Machine-learning estimates, not calculations

Task: estimate the ML-predicted HSE06 result for diffusion of the Be(Zn)-v(Zn) complex in zinc-blende ZnTe (-2 charge state).
Answer: migration barrier 1.54 eV

Q: What does estimated r²SCAN give for Ta migration by the interstitial mechanism in MoS2 in P63/mmc (bulk 2H, charge +1)?
A: The migration barrier is 1.56 eV.

Q: What does ML-predicted r²SCAN give for diffusion of the La(W)-v(W) complex in bcc tungsten?
A: The migration barrier is 2.26 eV.

Q: What does ML-r²SCAN give for N interstitial migration in tetragonal stannous oxide (-3 charge state)?
A: The migration barrier is 1.24 eV.

Task: estimate the ML-r²SCAN result for Ni interstitial migration in 4H-silicon carbide (+2 charge state).
Answer: migration barrier 2.22 eV

Q: What does ML-predicted HSE06 give for diffusion of the In(Zn)-v(Zn) complex in wurtzite zinc(II) oxide (-1 charge state)?
A: The migration barrier is 1.22 eV.

Task: estimate the ML-estimated r²SCAN result for diffusion of the As(O)-v(O) complex in garnet Y3Al5O12 (+1 charge state).
Answer: migration barrier 2.21 eV

Q: What does ML-HSE06 give for Sb migration by the interstitial mechanism in GeO2 in P3121 (α-quartz, charge -1)?
A: The migration barrier is 0.91 eV.